Learned estimates of DFT results for known or invented materials (not simulated directly):

Formula & Symmetry & Case & Theory & Remark & Result \\
\hline
Cu$_{2}$HgGeS$_{4}$ & I-42m, tetragonal & substitutional La on the Hg site & ML-r²SCAN with HSE06 band edges & further charges may be stable & charge-state transition level (0/1+) referenced to the VBM 1.08 eV \\
dinickel germanide & Pnma, orthorhombic & - & ML-DFT (r2SCAN) & - & room-temperature resistivity 21.1 micro-ohm cm \\